1. La3TiO6 (space group P21/m): ML-r²SCAN+U+rVV10 predicted band gap 1.3 eV
2. triclinic Ba6Ca3Y4O15 (space group P-1): ML-DFT (r2SCAN) shear modulus 52 GPa